formula  symmetry  system  functional  remark  result
Mg2SeS  P3m1  Mg vacancy  ML-HSE  further charges may be stable  acceptor ionization energy (-1/0) 1.40 eV
a-B0.48Co0.46W0.06  -  -  ML-r²SCAN  a learned potential made the glass  ΔEf -0.03 eV/atom